Estimated by a model fitted to DFT

4H-carborundum, Re substituting for Si neighboring Al substituting for Si | ML-predicted HSE | E_bind ((Al_Si–Re_Si)[0] from Al_Si[-] + Re_Si[+], > 0 is attractive) 0.56 eV
monoclinic hafnium dioxide, interstitial Mn neighboring Sc substituting for Hf | surrogate HSE | E_bind (neutral pair from neutral constituents, > 0 is attractive) 3.43 eV
In2O3 (Ia-3), Ta migration by the vacancy mechanism, bixbyite, on In's site, paired with a vacancy of In, charge -2 | surrogate r²SCAN | migration barrier 2.87 eV
2H-molybdenum(IV) sulfide, F substituting for S neighboring Al substituting for Mo | surrogate HSE | E_bind (Fermi energy at the conduction band edge, > 0 is attractive) 1.19 eV